* InGeSe3 in #162: ML-r²SCAN+rVV10 predicted least direct gap with spin-orbit coupling 1.33 eV
* K2ThTe3 in C2/m: ML-r²SCAN+rVV10 predicted least direct gap with spin-orbit coupling 2.12 eV
* Bi2ScAlO6 in P21/c: ML-DFT-HSE06 predicted least direct gap with spin-orbit coupling 3.26 eV
* Se3TeSi2 in #72: ML-DFT-HSE06 predicted least direct gap with spin-orbit coupling 1.81 eV
* Na2TlPuCl6 in #146: ML-r²SCAN+rVV10 predicted least direct gap with spin-orbit coupling 1.15 eV
* Sr3PbBr4F4 in #99: ML-DFT-HSE06 predicted least direct gap with spin-orbit coupling 4.40 eV
* Ba3GaN3HF in #9: ML-DFT-r2SCAN predicted least direct gap with spin-orbit coupling 1.94 eV
* double perovskite Sr2LuNbO6: ML-DFT-r2SCAN predicted least direct gap with spin-orbit coupling 3.68 eV
* CdBe3Se4 in #156: ML-GW (G₀W₀@r²SCAN) predicted least direct gap with spin-orbit coupling 3.51 eV
* K2Pb2MgO6 in #12: ML-DFT-r2SCAN predicted least direct gap with spin-orbit coupling 2.12 eV
* ZrTeS4 in #31: ML-DFT-HSE06 predicted least direct gap with spin-orbit coupling 1.44 eV
* LiMnNaF6 in P312: ML-DFT-r2SCAN predicted least direct gap with spin-orbit coupling 3.82 eV
* Cs4ZnBi2 in R-3m: ML-r²SCAN+rVV10 predicted least direct gap with spin-orbit coupling 0.69 eV
* aluminium niobate in #152: ML-GW (G₀W₀@r²SCAN) predicted least direct gap with spin-orbit coupling 7.78 eV
* Sr2ZrO4 in #12: ML-GW (G₀W₀@r²SCAN) predicted least direct gap with spin-orbit coupling 5.70 eV
* MgSbF5 in Cc: ML-DFT-r2SCAN predicted least direct gap with spin-orbit coupling 5.16 eV
* Sc3NSe3 in #14: ML-DFT-r2SCAN predicted least direct gap with spin-orbit coupling 1.62 eV
* CaMgBr4 in #71: ML-r²SCAN+rVV10 predicted least direct gap with spin-orbit coupling 4.69 eV
* AgNpBr5 in #15: ML-DFT-HSE06 predicted least direct gap with spin-orbit coupling 2.22 eV
* KYSe2 in C2/c: ML-DFT-HSE06 predicted least direct gap with spin-orbit coupling 3.15 eV
* Rb3ScAs2 in #72: ML-r²SCAN+rVV10 predicted least direct gap with spin-orbit coupling 1.13 eV
* EuZr4(PO4)6 in #148: ML-DFT-r2SCAN predicted least direct gap with spin-orbit coupling 0.73 eV
* Ta3BeZn2N7 in #91: ML-DFT-r2SCAN predicted least direct gap with spin-orbit coupling 1.40 eV
* HgAlIO6 in #163: ML-DFT-r2SCAN predicted least direct gap with spin-orbit coupling 1.61 eV